Output of a DFT surrogate for materials that may not exist (not first-principles results)

Calculations on glassy Si-Al-Y-O-N (cation ratio Si:Al:Y = 61:30:9, N/(N+O) = 0.07) with ML-r²SCAN (remark: a learned potential made the glass) yield a ΔE_form of -2.89 eV atom⁻¹.

Calculations on two-layer TiNbSe4 with ML-r2SCAN+rVV10 (remark: this method failed a lab check) yield an energy per unit area required to separate the layers of 0.356 J/m^2.

With ML-r²SCAN, we obtain for the (40-3) surface of Rh10W (space group C2/m) a work function of 5.07 eV.

Calculations on glassy lead tellurium oxide (Te/(Pb+Te) = 0.08) with ML-r2SCAN+rVV10 (remark: a learned potential made the glass) yield a per-atom formation energy of -1.23 eV atom⁻¹.